Estimates, from a fitted model

Columns: ML-estimated hardness [gigapascals]; ML-estimated Debye temperature [K]
Ti₂CSi 5.3 710
CoNb₄Ga 10 390
Ni₅N₂ 5.9 410
Hf₃Sb₂ 4.6 220
As₀.₀₅P₂.₉₅O₄ 3.5 310
CMo 23 760
TiNb₂Te₇ 2.2 190
Sc₆BiSe₄ 4.0 280
CrMnNi 3.6 420
PrSiIr₃ 7.6 280
CeHf₆ [Pm-3m] 2.3 200
FeSbS₄ 2.4 280
EuAlCuS3 2.6 290
ordered ZrSn₀.₅Si₀.₅ 6.4 370
Zr₀.₂₅Ti₀.₇₅As₂ 6.6 420
YRh3C0.3B0.7 6.8 360
Fe₂Hf₀.₉₁Ti₀.₀₉ [P6₃/mmc] 11 390
TaMg₂ 3.0 300
Te₅Rh 1.7 190
Si₂Cu 9 480
Pt0.7W0.3C 13 370
Ti₀.₀₀₀₁Fe₁.₀₀₂Co₀.₀₀₂Cu₀.₀₀₃₉Ni₀.₉₉₃ 1.7 430
BW₃ 21 430
Ta₃Ge 9 260